crystal & symmetry & theory & intraband plasma frequency [eV] \\
\hline
BaIr$_3$ & Pbcn, no. 60 & ML-DFT (r2SCAN) & 2.98 \\
ThAlGe & I4$_1$md, no. 109 & ML-DFT (r2SCAN) & 1.52 \\